Values estimated by a neural network for materials that may not exist:

| Crystal | Method | Remark | Work of separation [J/m²] |
|---|---|---|---|
| tetragonal Cu$_{2}$ZnSiTe$_{4}$(001) on α-CdP$_{2}$(110), coincidence cell 2 | ML-r2SCAN+rVV10 | this method failed a lab check | 0.6 |
| rhombohedral RbLaSe$_{2}$(0001) on hexagonal Ti(0001) | ML-r2SCAN+rVV10 | this method failed a lab check | 0.3 |